Predictions of a model fitted to DFT for possibly hypothetical materials.

Task: estimate the ML-r2SCAN result for Ge5Mn2Ga (I4/mmm).
Answer: ε_2 at 633 nm 33

Task: estimate the ML-r2SCAN result for Pt15Ru3Ir6ZnSc5 (Pmc21).
Answer: ε_2 at 633 nm 31

Q: What does ML-r2SCAN give for Au4Fe8Pa3Sc3 (Imm2)?
A: The ε_2 at 633 nm is 22.

Q: What does ML-r2SCAN give for Nd (P63/mmc)?
A: The ε_2 at 633 nm is 22.

Task: estimate the ML-r2SCAN result for Al4InLa (P6/mmm).
Answer: ε_2 at 633 nm 28

Task: estimate the ML-r2SCAN result for Ca2ZnReO6 (I4/m).
Answer: ε_2 at 633 nm 0

Task: estimate the ML-r2SCAN result for Ca2Al2Cu4P5 (I4/mmm).
Answer: ε_2 at 633 nm 8

Q: What does ML-r2SCAN give for IrCo8S8 (Fm-3m)?
A: The ε_2 at 633 nm is 26.

Q: What does ML-r2SCAN give for Mn4MoV5 (P4/mmm)?
A: The ε_2 at 633 nm is 24.

Q: What does ML-r2SCAN give for Y2Sc2Ni2PPd13 (P4/mmm)?
A: The ε_2 at 633 nm is 24.

Task: estimate the ML-r2SCAN result for Al2CaGeP (I4mm).
Answer: ε_2 at 633 nm 11

Q: What does ML-r2SCAN give for Y2AtO (Pmmn)?
A: The ε_2 at 633 nm is 8.

Task: estimate the ML-r2SCAN result for BiYLa (P4/nmm).
Answer: ε_2 at 633 nm 12

Task: estimate the ML-r2SCAN+rVV10 result for La2TeSb4 (P-4m2).
Answer: ε_2 at 633 nm 6

Task: estimate the ML-r2SCAN result for Na2Cu3Sn4As16Pb6 (R-3m).
Answer: ε_2 at 633 nm 15

Q: What does ML-r2SCAN+rVV10 give for Tl18Sc2Ca11Te34 (P42/mmc)?
A: The ε_2 at 633 nm is 8.

Task: estimate the ML-r2SCAN result for YHf6Ga6 (Immm).
Answer: ε_2 at 633 nm 20

Task: estimate the ML-r2SCAN result for YPt (P63/mmc).
Answer: ε_2 at 633 nm 12

Task: estimate the ML-r2SCAN result for BiNi2Hf5 (I4/mcm).
Answer: ε_2 at 633 nm 17

Task: estimate the ML-r2SCAN result for NiAg4 (C2/m).
Answer: ε_2 at 633 nm 14

Q: What does ML-r2SCAN give for BaPdSi (C2/m)?
A: The ε_2 at 633 nm is 11.

Task: estimate the ML-r2SCAN result for PdHgSe4 (P2/c).
Answer: ε_2 at 633 nm 14

Q: What does ML-r2SCAN give for Au2Zn4Ti6Ta3 (Fmm2)?
A: The ε_2 at 633 nm is 24.

Q: What does ML-r2SCAN+rVV10 give for Y4Bi2AsP (P2/m)?
A: The ε_2 at 633 nm is 10.

Q: What does ML-r2SCAN give for CuPbBa2O6 (I4/mmm)?
A: The ε_2 at 633 nm is 6.

Task: estimate the ML-r2SCAN result for In3Pd2Ti2Y (Amm2).
Answer: ε_2 at 633 nm 22

Task: estimate the ML-r2SCAN result for TcSn12MoRh2 (P1).
Answer: ε_2 at 633 nm 29

Task: estimate the ML-r2SCAN result for Sr3Si2Ge2 (C2/m).
Answer: ε_2 at 633 nm 11

Task: estimate the ML-r2SCAN result for Mn3Ni4Zn (R-3m).
Answer: ε_2 at 633 nm 14

Task: estimate the ML-r2SCAN result for ZnCaSrSi (F-43m).
Answer: ε_2 at 633 nm 16

Q: What does ML-r2SCAN give for AuPt2Fe (R-3m)?
A: The ε_2 at 633 nm is 21.

Q: What does ML-r2SCAN give for Pd4YSc3 (R-3m)?
A: The ε_2 at 633 nm is 7.